# Predictions of a model fitted to DFT (not first-principles results)

[ML-r2SCAN with HSE06 band edges] SrCaTa₂Cd₂O₉ in P1, point defect Sr_O (remark: further charges may be stable): transition level above valence band (+1/0) = 3.97 eV
[ML-r2SCAN+rVV10 with HSE06 band edges] ordered CdTe₀.₇₅S₀.₂₅ in Pmm2, point defect Er_Cd (remark: further charges may be stable; 4f levels left out): transition level above valence band (+1/0) = 1.31 eV
[ML-r2SCAN+rVV10 with HSE06 band edges] AgSbS₃ in R-3, point defect Sbᵢ (remark: further charges may be stable): transition level above valence band (+1/0) = 0.98 eV
[ML-r2SCAN with HSE06 band edges] Ag₂(SH)I in Pnma, point defect Sr_Ag (remark: further charges may be stable): transition level above valence band (+1/0) = 2.33 eV
[ML-r2SCAN+rVV10 with HSE06 band edges] Ca2SiTe4 in Pnma, Si vacancy (remark: further charges may be stable): transition level above valence band (+1/0) = 0.77 eV
[ML-DD-RSH-CAM] Sn3N4 in Fd-3m, Ni on Sn's site (remark: further charges may be stable): transition level above valence band (+1/0) = 0.48 eV
[ML-DD-RSH-CAM] PbIn2O4 in P21/m, Tb on Pb's site (remark: further charges may be stable; 4f levels left out): transition level above valence band (+1/0) = 3.58 eV
[ML-HSE06 hybrid DFT] Cu₂ZnSnSe₄ (CZTSe) in I-4, point defect Al_Zn (remark: further charges may be stable): transition level above valence band (+1/0) = 0.80 eV